{"formula": "Ba2In(CO3)3F", "sg": "#11", "xc": "ML-r²SCAN", "remark": "without LO-TO splitting", "highest-frequency Γ mode without LO–TO splitting [cm-1]": 1562}
{"formula": "K4Hf5O12", "sg": "P-3m1", "xc": "ML-r²SCAN", "r2SCAN electronic dielectric constant": 3.73}
{"formula": "TlTc3Ni4Mo2O17", "sg": "#164", "xc": "ML-r²SCAN+U", "remark": "without LO-TO splitting", "highest-frequency Γ mode without LO–TO splitting [cm-1]": 898}
{"formula": "(11-2)-oriented LuCu6Ta7O22 surface", "sg": "#5", "xc": "ML-r²SCAN+U", "E_surf [J/m²]": 1.17}